A fitted model's guesses for possibly hypothetical materials (not simulated directly):

Sc3IrSi3(1 3 1) (C2/m, monoclinic) by ML-r2SCAN -> surface energy per unit area 1.6 J m-2
NiHf2F11(0 1 0) (Ibam, orthorhombic) by ML-r2SCAN -> surface energy per unit area 0.6 J m-2
BaAlGe (P63/mmc), (10-14) surface by ML-r2SCAN -> surface energy per unit area 0.6 J m-2
Ag7Al3 (Amm2), (100) surface by ML-r2SCAN -> surface energy per unit area 1.0 J m-2